Surrogate-model predictions

We ran ML-predicted r²SCAN+rVV10 on Pm-3m Ba3SnO(110) on P-4m2 InGaSb2(100) [zincblende (110)] (remark: this method failed a lab check: work of separation) and found that its work of separation W_sep is 1.08 J m-2.